Machine-learning estimates, not calculations

* NdPt2(110)/GdGaO3(100) stack: ML-predicted r2SCAN+rVV10 (remark: this method failed a lab check: work of separation) W_sep 2.14 J m-2
* I4/mcm W2B(001) on Fm-3m Ir(110): ML-predicted r2SCAN+rVV10 W_sep 6.46 J m-2
* P21/m ZrTe3(001) on P63/mmc Pr(0001): ML-predicted r2SCAN+rVV10 W_sep 1.78 J m-2
* R3m MoS2(0001) on I4/mmm Sr3Ti2O7(001): ML-predicted r2SCAN+rVV10 W_sep 0.46 J m-2
* Pnma HfSi(210) on Fm-3m Cu(110): ML-predicted r2SCAN+rVV10 W_sep 2.94 J m-2
* TaN(10-11) (P-62m)/orthorhombic BiVO4(010) stack: ML-predicted r2SCAN+rVV10 (remark: this method failed a lab check: work of separation) W_sep 1.8 J m-2
* Ca(110)/ZrRu(111) stack: ML-predicted r2SCAN+rVV10 W_sep 2.67 J m-2
* HoS(100)/Sr2NI(11-20) stack: ML-predicted r2SCAN+rVV10 (remark: this method failed a lab check: work of separation) W_sep 0.85 J m-2